Values estimated by a neural network (not first-principles results):

Calculations on the Zr(0001)/PdS2 monolayer contact with ML-r²SCAN+rVV10 with HSE06 band edges (remark: this method failed a lab check) yield an electron barrier of 1.37 eV.
With ML-r²SCAN+rVV10, we obtain for the Au(110)/BiOCl monolayer contact a unrelaxed work of separation of 0.44 J/m².
Calculations on Zn(BrO3)2 (P3) with ML-r²SCAN+U yield a bulk modulus of 32.4 GPa.
Calculations on the (001) face of AlGaTl2Te4 (I-42m, tetragonal) with ML-r²SCAN+rVV10 yield an ionization energy of 4.78 eV.